Estimates, from a fitted model

Columns: ML-estimated fundamental band gap [electronvolts]; ML-estimated volume per atom [Å³]; ML-estimated relative permittivity
CsInSnS4 | 2.77, 31, 9
Ga0.92Al0.08SbOsO6 | 1.65, 10.7, 15
K5RbTe3 | 2.40, 46, 5.9
Fe3BiO6 | 1.98, 12.7, 18
Ba2LaAg4.8Tl0.2S6 | 1.91, 24, 14
Ni4P2H4Pt2O15 | 3.05, 10.0, 7.6
Ba0.94Sr0.06PSe3 | 2.91, 29, 11
PtSe0.02S1.98 | 0.90, 18.3, 17
Sr3La6Tb4Cu3S21 | 2.06, 23, 18
GaAs0.4Sb0.6 | 0.72, 26, 15
Sc2MnGe2Se6O [P-421m, no. 113] | 1.61, 23, 14
Rb2In3AgSe6 | 1.71, 31, 10
Sr3Ge(SbO4)2 | 3.41, 16.2, 12
NaLaSnO4 | 4.45, 14.1, 16
La2Ga0.33Bi0.06Sb0.94S5 | 1.82, 24, 25
K1.7Cs0.3ZnTe2 | 2.89, 36, 8
Ba3K2Te4 | 2.85, 42, 10
In0.88Ga0.12CuSe2 | 1.07, 24, 12
Ni3SO6 | 3.96, 10.6, 7.1
Sb2S0.2Se2.8 [Pnma, no. 62] | 1.17, 27, 90
Cd0.05Zn0.95S | 3.52, 20, 8
CeBrO | 3.09, 21, 13
RbNb3O8 | 3.61, 15.2, 35
NaCd2C3S10 | 3.09, 21, 10
Ca3GdRhO6 | 2.60, 12.9, 14
BeK4Sb2 | 1.55, 39, 9
CsCaAlF6 [P-31c, no. 163] | 10.89, 15.9, 6.4
Ti0.8Ge0.2O2 | 3.12, 10.7, 43
Ho3Ag3Hg4Te3S7 | 1.58, 25, 19
HfS0.52Se1.48 | 1.33, 24, 29
sodium orthotitanate (Na4TiO4) | 4.20, 14.0, 8
ZnCd3(SCl2)2 | 3.27, 24, 9